This document contains no calculations or measurements, only machine-learned estimates of what each named method would give. Some random noise has been added.

Estimated HSE06 hybrid DFT association energy for neutral defects (positive if bound) for a complex of an interstitial Cu atom and Br on the Si site in zinc-blende SiGe (alloy with ordered site occupancy): 1.7 eV.
At the estimated HSE06 hybrid DFT level, the binding energy of the complex for neutral pair from neutral constituents (energy released on pairing) for the Zn<sub>Ge</sub>–Zn<sub>i</sub> complex in zinc-blende Si<sub>0.5</sub>Ge<sub>0.5</sub> (compositionally ordered alloy) is 2.3 eV.
Going by estimated HSE06 hybrid DFT, the binding energy (positive if they attract) (between neutral defects) for an interstitial W atom neighboring substitutional C on the Si site in zinc-blende Si0.5Ge0.5 (an ordered alloy) should be 0.5 eV.
Using estimated HSE06 hybrid DFT, we find that the binding energy of the complex for neutral defects (positive = bound) for F on Si's site next to Ga on Si's site in diamond cubic Si (Fd-3m) is 1.79 eV.
At the estimated HSE06 hybrid DFT level, the binding energy Eb (neutral defects, > 0 is attractive) for Cd on Ge's site next to interstitial S in diamond-cubic Ge (Fd-3m) is 0.8 eV.
This section concerns a Co dopant on a Ge site adjacent to a Na dopant on a Si site (Co_Ge–Na_Si) in zinc-blende Si0.5Ge0.5 (compositionally ordered alloy), whose binding energy (neutral defects, > 0 is attractive) in estimated HSE06 hybrid DFT is 1.4 eV.
The estimated HSE06 hybrid DFT result for the binding energy of the added interstitial of the dopant-decorated vacancy S4V in germanium after capturing a single Cr interstitial (remark: all defects neutral) is 1.8 eV.
Entry for a single Zr interstitial trapped by a cluster of three Sb substituted next to a vacancy in α-Ge (remark: all defects neutral): estimated HSE06 hybrid DFT interstitial trapping energy = 2.1 eV.
For the binding energy E_b (positive = bound) for neutral pair from neutral constituents of an Ag interstitial defect complexed with a Sc interstitial defect in zincblende Si0.5Ge0.5 (an ordered alloy), estimated HSE06 hybrid DFT yields 1.0 eV.
Next is a substitutional Be atom neighboring a substitutional vanadium atom in Si, where estimated HSE06 hybrid DFT puts the pair binding energy for neutral pair from neutral constituents (positive if bound) at 2.3 eV.
The estimated HSE06 hybrid DFT functional places the association energy (energy released on pairing) for neutral pair from neutral constituents for As on Ge's site next to Pt on Si's site in zinc-blende SiGe (F-43m, an ordered alloy) at about 1.5 eV.
Within estimated HSE06 hybrid DFT, the pair binding energy (positive means attraction) for neutral defects for a vacancy on the Ge sublattice neighboring Fe replacing Ge in zinc-blende SiGe (ordered mixed crystal) comes to 0.4 eV.
The pair binding energy for neutral pair from neutral constituents (energy released on pairing) for an interstitial Cl atom next to an interstitial Nb atom (Cl_i–Nb_i) in α-germanium, according to estimated HSE06 hybrid DFT, is 0.2 eV.
The entry for F(Ge)-Ga(Si) in zinc-blende Si₀.₅Ge₀.₅ (an ordered alloy) records the estimated HSE06 hybrid DFT E_b (energy cost of separating the pair) for neutral pair from neutral constituents as 1.6 eV.
Density functional theory with estimated HSE06 hybrid DFT puts the pair binding energy (neutral defects, energy released on pairing) for the Sb–Cu complex (Sb_{Ge}–Cu_{Ge}) in germanium (Ge) at about 1.5 eV.
Estimated HSE06 hybrid DFT puts the total vacancy-dopant binding energy for a single Bi2SV defect in diamond cubic Si (remark: all defects neutral) at 6.6 eV.
[estimated HSE06 hybrid DFT] The interstitial detachment energy (cost of moving the added interstitial far from the cluster, all species neutral) for a vacant site bordered by three Ga in substitutional positions in diamond-cubic Ge (Fd-3m) with an interstitial Au atom attached is about 4.82 eV.
